Estimates from a network trained on simulations for real and hypothetical materials (not first-principles results).

## GaAs/In0.0625Al0.4375Ga0.5P0.75Sb0.25 heterostructure on Ge(110)
ML-HSE06+SOC results
remark: this method failed a lab check
valence band offset of GaAs with respect to In0.0625Al0.4375Ga0.5P0.75Sb0.25: 0.1 eV

## GaAs0.375Sb0.625/GaSb on InP(110)
ML-HSE06+SOC results
remark: this method failed a lab check
valence band offset of GaAs0.375Sb0.625 with respect to GaSb: -0.4 eV

## CdS0.875Se0.125/In0.5625Al0.25Ga0.1875As on InP(001)
ML-HSE06+SOC results
remark: this method failed a lab check
valence band offset of CdS0.875Se0.125 with respect to In0.5625Al0.25Ga0.1875As: -1.2 eV

## In0.1875Al0.75Ga0.0625As/In0.25Al0.75As0.625Sb0.375 heterostructure on In0.5Al0.5As(001)
ML-HSE06+SOC results
remark: this method failed a lab check
valence band offset of In0.1875Al0.75Ga0.0625As with respect to In0.25Al0.75As0.625Sb0.375: -0.4 eV